1. GaAs(001) covered by VP: ML-r2SCAN with HSE06 band edges (remark: this method failed a lab check) Schottky barrier height for electrons 0.75 eV
2. Ac2RuO5 (I4/m): ML-r2SCAN+D4 rigidity modulus 51 GPa
3. CuInSe2 (I-42d), H in an interstitial position (H(i)): ML-r2SCAN with HSE06 band edges (remark: further charges may be stable) (+/0) charge transition level above the VBM 0.79 eV
4. RbI (Cmcm), (001) surface plane, from the bulk band edges: ML-HSE ionization energy 6.15 eV
5. Hf3Ge2 on 3C-SiC(001): ML-r2SCAN with HSE06 band edges (remark: this method failed a lab check) Schottky barrier height for electrons 0.44 eV
6. Fe30Ag3Mo3O44 (P-1): ML-r2SCAN+U electron effective mass 6.7 m₀
7. Os(0001)–BiOBr monolayer interface: ML-r2SCAN+rVV10 work of separation without relaxation 0.50 J m-2
8. CuMg8Al15O32 (R-3m): ML-r²SCAN E_form -3.13 eV/atom
9. AlGaN2(10-10) covered by RhO2: ML-r2SCAN with HSE06 band edges (remark: this method failed a lab check) Schottky barrier height for electrons 2.56 eV
10. a-Si0.67Al0.28Ti0.05O1.42N0.29: an ML model of a learned potential mass per unit volume 2.54 g/cm³
11. Fr2NaRuF6 (Fm-3m), 300 K: ML-r²SCAN lattice thermal conductivity without isotope scattering 1.69 W m⁻¹ K⁻¹
12. Ba7YSi9W7N31 (R3m): ML-r²SCAN E_form -1.09 eV/atom